# Neural-network predictions

Compound; Space group; Functional; E_vac − EF [eV]
(001) tetragonal Co1 La1 Mg1 surface; P4/nmm; ML-r²SCAN; 2.8